Rough figures, taken from calculations and perturbed at random

[approximate DFT-HSE06] ZnTe (space group F-43m), interstitial H next to interstitial H: pairing energy (> 0 is attractive) for neutral defects = 3.43 eV
[approximate DFT-HSE06] diamond cubic Si (space group Fd-3m, cubic), pair made of the Ni interstitial and a substitutional C dopant (Ni_i–C_Si): pairing energy (> 0 is attractive) for (C_Si-Ni_i)× from C_Si× + Ni_i× = 0.46 eV
[approximate DFT-HSE06] monoclinic ZrO2, pair made of an O self-interstitial and an O self-interstitial (O_i–O_i) (remark: O_i–O_i(0) is lower with its parts further apart): charge-state transition level (+/0) referenced to the VBM = 1.92 eV
[approximate DFT-HSE06] α-Al2O3 (space group R-3c), La on Al's site next to a vacancy of O: pairing energy (> 0 is attractive) for Fermi energy at the conduction band edge = 2.25 eV
[approximate DFT-r2SCAN] ZnS (space group F-43m), Na migration by the interstitial mechanism, zinc-blende, charge +1: 3D migration barrier = 0.73 eV
[approximate DFT-HSE06] rhombohedral LaAlO3 (space group R-3c), Si on Al's site next to a vacancy of La (remark: the host may rearrange around Si_Al–v_La(0)): charge-state transition level (0/−) referenced to the VBM = 0.51 eV
[approximate DFT-HSE06] monoclinic HfO2 (space group P21/c, monoclinic), pair made of Hf-site Sn and Hf-site Lu (Sn_Hf–Lu_Hf): pairing energy (> 0 is attractive) for (Lu_Hf-Sn_Hf)′′′ from Lu_Hf′ + Sn_Hf′′ = 0.12 eV
[approximate DFT-r2SCAN] zinc-blende GaSb, interstitial Cu diffusion, 1+ charge state: 3D migration barrier = 0.2 eV
[approximate DFT-HSE06] tungstenite (WS2) (space group P63/mmc, hexagonal), pair made of S-site O and S-site N (O_S–N_S) (remark: N_S–O_S(0) has its parts in two layers): charge-state transition level (0/−) under the CBM = 1.5 eV
[approximate DFT-r2SCAN] SiC (space group F-43m), As migration by the interstitial mechanism, 3C, charge +1, unpaired electrons: 2 (remark: If the spin changes on the way, to 0 unpaired electrons, the barrier in r2SCAN could be as low as 3.18 eV; If the spin changes on the way, to 0 unpaired electrons, the barrier in HSE06 could be as low as 3.10 eV): 3D migration barrier = 3.32 eV
[approximate DFT-HSE06] wurtzite GaN (space group P63mc, hexagonal), pair made of Ga-site Sc and Ga-site Al (Sc_Ga–Al_Ga): pairing energy (> 0 is attractive) for Fermi energy at the valence band edge = -0.09 eV
[approximate DFT-HSE06] InGaZnO4 (space group P2/m, monoclinic), pair made of O-site N and Zn-site Al (N_O–Al_Zn), modeled as an ordered alloy: pairing energy (> 0 is attractive) for (Al_Zn-N_O)× from Al_Zn• + N_O′ = 1.19 eV